Estimates for ideal, clean interfaces

crystal, theory, remark, work of separation [J/m²]
InP (110) grown on MgRh₂O₄ (110), ML-estimated r2SCAN+rVV10, -, 2.52
Pb (100) grown on Li₂S (110), ML-estimated r2SCAN+rVV10, this method failed a lab check: work of separation, 0.39